Machine-learning estimates, not calculations

Compound & Method & Work of separation [J/m²] \\
\hline
MnBi(10-10) [P63/mmc] with an YIr2(110) [Fd-3m] overlayer & ML-predicted r2SCAN+rVV10 & 2.86 \\
TiRe(111) [Pm-3m] with a Nb2C(100) [Pnma] overlayer & ML-predicted r2SCAN+rVV10 & 5.13 \\